formula; symmetry; theory; G [GPa]
ZrSnSi2Se6; Pc; ML-r2SCAN+rVV10; 15.9
Ba2Sr3Sn4; P21/c; ML-r2SCAN; 17.4
Sr31Ga2Hg2Sb2O39; #15; ML-r2SCAN; 45.6
Ca3In4Cu9Ge2Au4; #25; ML-r2SCAN; 32.1
Ca6TaGaSiO12; #225; ML-r2SCAN; 91
Zr15Sc2Au6N13; #166; ML-r2SCAN; 87
NiSn2O5; #2; ML-r2SCAN+U; 74
PtBi2; #10; ML-r2SCAN; 26.9
C4P4O11S; Pbam; ML-r2SCAN+D4; 8.9
Pb2TiTeO6; #25; ML-r2SCAN+U; 33.6
Rb2CuAs; #63; ML-r2SCAN+rVV10; 9.8
Ti4Mn6V2S3N7; C2/c; ML-r2SCAN; 90